Estimates, from a fitted model

# ML-estimated energy gap [eV]; ML-estimated elastic modulus [gigapascals]; ML-estimated thermal conductivity [W/(m K)]
InN0.98As0.02 = 0.81 150 51
Ca2Sr3Ga4O11 = 4.66 130 2.5
NaZnBiS3 = 1.69 48 0.77
La8As2Se15 = 1.45 76 0.78
Cu0.25Zn0.75O = 2.44 110 9
Lu0.6Ho0.4PO4 = 8.28 170 6.7
CsTaMoO6 (space group No. 227) = 3.20 120 1.7
Rb0.98Cs0.02TbS4 = 2.45 55 1.5
KSmSe2 = 2.95 58 2.5
Li3ErSe3 = 2.72 66 2.1
Cs3Nb2AsS11 = 2.01 24 0.77
Ag8SiSe6 = 1.09 34 0.25
I3InS1.67Sn2Se0.33 = 1.83 27 0.44
NiZrO3 = 3.57 230 6.0
BaPbO2 = 2.81 64 1.3
Hg0.06Cd0.94S (space group P63mc) = 2.23 47 5.2